A fitted model's guesses for real and hypothetical materials:

ML-r²SCAN+D3 run on Ga7As35Te10Se48 glass (remark: a learned potential made the glass) finished: formation energy per atom (ΔE_f) = -0.09 eV atom⁻¹
ML-r2SCAN run on TiZn3/CdSe (10-10) contact finished: interfacial energy = 0.26 J/m2
ML-r²SCAN+rVV10 run on Si0.72Al0.28O0.911N0.633 glass (remark: a learned potential made the glass) finished: Young modulus = 157 GPa
ML-HSE06 run on C4H4K2O6 in Cc, No. 9 finished: high-frequency dielectric constant = 2.33